## FeSi23O48 (C2)
ML-r2SCAN meta-GGA results
electronic permittivity: 2.52

## Mg2Hf(CN2)N2 (P-3m1, no. 164)
ML-r2SCAN meta-GGA results
electronic permittivity: 5.19

## K6BaSn2O6 (P3)
ML-r2SCAN meta-GGA results
electronic permittivity by r2SCAN: 3.32

## BaZn3V2O8(OH)2 (Pmma)
ML-HSE06 hybrid DFT results
electronic permittivity: 3.57

## Rb3Li9CaTiSe8 (C2/m, no. 12)
ML-HSE06 hybrid DFT results
electronic permittivity: 4.05

## InCuSb4Se5S3 (Iba2, no. 45)
ML-HSE06 hybrid DFT results
electronic permittivity: 12.0

## K2PaF7 (C2/c)
ML-HSE06 hybrid DFT results
electronic permittivity: 2.29

## Ba2RaWN4 (P-43m, no. 215)
ML-HSE06 hybrid DFT results
electronic permittivity: 4.92

## Zn3Cd5Hg2S10 (Pna2_1, no. 33)
ML-r2SCAN meta-GGA results
electronic permittivity by r2SCAN: 6.00

## HgBe4Se5 (I-4m2, no. 119)
ML-r2SCAN meta-GGA results
electronic permittivity by r2SCAN: 6.50

## LaBiOS2 (C2/m, no. 12)
ML-r2SCAN meta-GGA results
electronic permittivity: 8.00

## CsCa2Br5 (I4/mcm, no. 140)
ML-HSE06 hybrid DFT results
electronic permittivity: 3.09

## Ba2YAsO6 (I4/m, no. 87)
ML-HSE06 hybrid DFT results
electronic permittivity: 3.90

## ZnCo2O4 (Fd-3m)
ML-r²SCAN+U results
electronic permittivity: 5.94

## InGeS3 (P-31m)
ML-HSE06 hybrid DFT results
electronic permittivity: 6.36

## Sb2TeSe2 (C2/m)
ML-r²SCAN and r²SCAN+rVV10 results
electronic permittivity: 17.7